Machine-learning estimates, not calculations

At the estimated r²SCAN+rVV10 level, LiCl (100) (Fm-3m)/LaCuOS (001) (P4/nmm) shows a work of interfacial separation of 0.5 J/m².
At the estimated r²SCAN+rVV10 level, Pnma SrIn2O4(001) on P-421m BaS3(001) shows a work of interfacial separation of 0.9 J/m².
At the estimated r²SCAN+rVV10 level, P4mm PbTiO3(100) on C2/m As2Te3(100) shows a work of interfacial separation of 0.3 J/m².
According to estimated r²SCAN+rVV10, NbN (10-10) (P-6m2)/Y2BiO2 (103) (I4/mmm) has a work of interfacial separation of 1.4 J/m².
At the estimated r²SCAN+rVV10 level, CdZnTe2 (112) (P-4m2) [zincblende (110)]/BaBiO3 (010) (C2/m) shows a work of interfacial separation of 1 J/m².
At the estimated r²SCAN+rVV10 level, Ta2N (10-10) (P-31m)/Tm2O2S (01-11) (P-3m1) (remark: this method failed a lab check: work of separation) shows a work of interfacial separation of 2.4 J/m².
According to estimated r²SCAN+rVV10, HfIr3 (110) (Pm-3m)/SrAg5 (10-10) (P6/mmm) has a work of interfacial separation of 2.9 J/m².